Machine-learning estimates, not calculations

## cubic BaMoO3 (110)/hexagonal Mg (0001) interface
estimated r²SCAN+rVV10 results
interfacial work of separation: 1.3 J m⁻²

## tetragonal Ta2B (001)/cubic BaSnO3 (100) interface
estimated r²SCAN+rVV10 results
remark: this method failed a lab check: work of separation
interfacial work of separation: 3.5 J m⁻²

## cubic GaN (110)/orthorhombic AgCuS (010) interface
estimated r²SCAN+rVV10 results
interfacial work of separation: 1 J m⁻²

## tetragonal YSi2 (103)/tetragonal K2HgO2 (001) interface
estimated r²SCAN+rVV10 results
remark: this method failed a lab check: work of separation
interfacial work of separation: 0.3 J m⁻²

## tetragonal TaTe4 (100)/monoclinic V2O5 (001) interface
estimated r²SCAN+rVV10 results
remark: this method failed a lab check: work of separation
interfacial work of separation: 0.4 J m⁻²

## cubic CoAl (110)/cubic TiC (100) interface
estimated r²SCAN+rVV10 results
interfacial work of separation: 2.9 J m⁻²

## NiAl (110)/IrO2 (100) (rutile structure) interface
estimated r²SCAN+rVV10 results
remark: this method has passed no lab check, and failed one on pairs that react
interfacial work of separation: 3.3 J m⁻²

## hexagonal AlN (11-20)/cubic antiperovskite Sr3BiN (100) interface
estimated r²SCAN+rVV10 results
interfacial work of separation: 1.5 J m⁻²

## Cu3Au-type HfIr3 (111)/hexagonal Ti2InN (0001) interface
estimated r²SCAN+rVV10 results
interfacial work of separation: 5.8 J m⁻²

## CuAu-type NbIr (101)/ilmenite-type CaSnO3 (0001) interface
estimated r²SCAN+rVV10 results
remark: this method failed a lab check: work of separation
interfacial work of separation: 1.6 J m⁻²

## CsCl-type HoRh (100)/chalcopyrite CaGeN2 (001) interface
estimated r²SCAN+rVV10 results
remark: this method failed a lab check: work of separation
interfacial work of separation: 2.7 J m⁻²

## t-HfO2 (100)/tetragonal SrO2 (001) interface
estimated r²SCAN+rVV10 results
interfacial work of separation: 1.4 J m⁻²